Surrogate-model predictions for possibly hypothetical materials (not calculations).

an ML model of a dielectric-dependent hybrid + spin-orbit coupling run on Sr0.5Pb0.5Hf0.25Ti0.75O3/LaScO3 heterojunction on a (001) LaScO3 substrate (remark: this method failed a lab check) finished: band offset CBM(second layer) − CBM(first layer) = 2.59 eV